Cu13Si2 (Cmcm), (131) surface
functional: an ML model of the study of adsorption in HSE06 (starting from r2SCAN's structures)
HSE06 ΔE$_{ads}$(H): -0.39 eV